formula & space group & theory & longitudinal elastic wave velocity (v_l) [km s⁻¹] \\
\hline
AuGa₂Te₃ & Immm & ML-r2SCAN+rVV10 & 3.4 \\
LaY2Au3 & P4/mmm & ML-r2SCAN & 3.4 \\
CoMn₈Mo₃Sb₄ & F-43m & ML-r2SCAN & 4.5 \\
BeFe₂N₃Pb₃Pt₃ & P-62m & ML-r2SCAN & 3.6 \\
C₁₆H₁₀YN₆S₂ & P-1 & ML-r2SCAN+rVV10 & 4.0 \\
Y3Cu7Al2 & Cmmm & ML-r2SCAN & 4.9 \\
Mg₂N₄VW & Pmn2₁ & ML-r2SCAN & 6.7 \\
Ga₆PSc₂ & I4/mmm & ML-r2SCAN & 4.8 \\
AsCa₂GaZr₄ & P-6m2 & ML-r2SCAN & 4.7 \\
Ca₆NP₃ & R-3 & ML-r2SCAN & 5.7 \\
Cu₂HfPd & Pmmn & ML-r2SCAN & 4.4 \\
Al₇Ca₅Ni₃Sb₃ & R3m & ML-r2SCAN & 5.4 \\
Mn₅Rh₁₅Sn₆Zr₄ & P6₃ & ML-r2SCAN & 5.2 \\
Al₄Br₈MgS₁₂Ti₉ & Cmmm & ML-r2SCAN & 4.2 \\
Fe₅Ir₄Nb & P4/mmm & ML-r2SCAN & 5.1 \\
BaPd₂Pt₄ & P4₂/mnm & ML-r2SCAN & 4.0 \\